Values estimated by a neural network for real and hypothetical materials

ZrNCl monolayer on an In(001) electrode
functional: ML-r2SCAN+rVV10 with HSE06 band edges
remark: this method failed a lab check
n-type SBH: 0.18 eV

ZrSe$_2$ monolayer on a TiN(100) electrode
functional: ML-r2SCAN+rVV10 with HSE06 band edges
remark: this method failed a lab check
n-type SBH: 0.18 eV

MoTe$_2$ monolayer on a Sn(100) electrode
functional: ML-r2SCAN+rVV10 with HSE06 band edges
remark: this method failed a lab check
n-type SBH: 0.56 eV

Bi$_2$Se$_3$ monolayer on a Ru(11-20) electrode
functional: ML-r2SCAN+rVV10 with HSE06 band edges
remark: this method failed a lab check
n-type SBH: -0.45 eV

monolayer SnSe on Sn(100)
functional: ML-r2SCAN+rVV10 with HSE06 band edges
remark: this method failed a lab check
n-type SBH: 0.72 eV

PdS$_2$ monolayer on a Sb(0001) electrode
functional: ML-r2SCAN+rVV10 with HSE06 band edges
remark: this method failed a lab check
n-type SBH: 0.47 eV

BiOCl monolayer on a Cd(10-10) electrode
functional: ML-r2SCAN+rVV10 with HSE06 band edges
remark: this method failed a lab check
n-type SBH: -0.29 eV

PtTe$_2$ monolayer on a NiAl(110) electrode
functional: ML-r2SCAN+rVV10 with HSE06 band edges
remark: this method failed a lab check
n-type SBH: 0.86 eV